Rough figures, taken from calculations and perturbed at random

hexagonal gallium nitride, (Be_i + Mn_Ga) complex by approximate hybrid DFT (HSE06) => binding energy for neutral defects (> 0 is attractive) 3.28 eV
α-quartz silica, (H_i + Mg_Si) complex by approximate hybrid DFT (HSE06) (remark: the host may rearrange around Mg_Si–H_i(+1); the host may rearrange around Mg_Si(0)) => binding energy for (Mg_Si-H_i)^{+} formed from Mg_Si^{0} + H_i^{+} (> 0 is attractive) 1.61 eV
ferroelectric orthorhombic hafnium oxide, (H_i + Sr_Hf) complex by approximate hybrid DFT (HSE06) => binding energy for neutral defects (> 0 is attractive) 3.95 eV
monoclinic zirconia (P2_1/c, No. 14), (N_O + Ca_Zr) complex by approximate hybrid DFT (HSE06) (remark: Ca_Zr–N_O(+5) may not be converged; the host may rearrange around Ca_Zr(0)) => binding energy for (Ca_Zr-N_O)^{5+} formed from Ca_Zr^{0} + N_O^{5+} (> 0 is attractive) 1.05 eV
InGaZnO4 (IGZO) (P2/m, No. 10), (Sn_In + Mg_Zn) complex, modeled as an ordered alloy by approximate hybrid DFT (HSE06) => binding energy for Fermi energy at the valence band edge (> 0 is attractive) 0.29 eV
ZB gallium arsenide, (Te_As + Ga_As) complex by approximate hybrid DFT (HSE06) => binding energy for (Ga_As-Te_As)^{0} formed from Ga_As^{-} + Te_As^{+} (> 0 is attractive) -0.15 eV
BN (F-43m), vacancy of N next to interstitial H by approximate hybrid DFT (HSE06) (remark: v_N–H_i can rearrange into a lower defect; v_N can rearrange into a lower defect) => binding energy for (V_N-H_i)^{+} formed from V_N^{+} + H_i^{0} (> 0 is attractive) 3.92 eV
alpha-Al2O3 (R-3c), vacancy of Al next to a vacancy of O by approximate hybrid DFT (HSE06) (remark: v_Al–v_O(+3) can rearrange into a lower defect; the host may rearrange around v_Al–v_O(+3); the host may rearrange around v_Al(+1); v_Al can rearrange into a lower defect) => binding energy for (V_Al-V_O)^{3+} formed from V_Al^{+} + V_O^{2+} (> 0 is attractive) 1.59 eV
HfZrO4 (Pc), Mg on Hf's site next to Ti on Hf's site, an ordered alloy by approximate hybrid DFT (HSE06) => binding energy for (Mg_Hf-Ti_Hf)^{2-} formed from Mg_Hf^{2-} + Ti_Hf^{0} (> 0 is attractive) 0.54 eV
wurtzite aluminum nitride, (Si_Al + Mg_Al) complex by approximate hybrid DFT (HSE06) => binding energy for neutral defects (> 0 is attractive) 5.2 eV
4H-SiC (P63mc), Ga on Si's site next to Sc on Si's site by approximate hybrid DFT (HSE06) => binding energy for (Ga_Si-Sc_Si)^{2-} formed from Ga_Si^{-} + Sc_Si^{-} (> 0 is attractive) -0.27 eV
beta-gallium oxide (C2/m, No. 12), (Mg_Ga + Fe_Ga) complex by approximate hybrid DFT (HSE06) => binding energy for Fermi energy at the conduction band edge (> 0 is attractive) -0.68 eV